Estimated by a model fitted to DFT

Crystal, Method, Remark, Ideal work of separation (W_sep) [J/m2]
cubic YSb(100)/tetragonal BaO₂(001) interface, ML-r²SCAN+rVV10, this method failed a lab check: work of separation, 0.73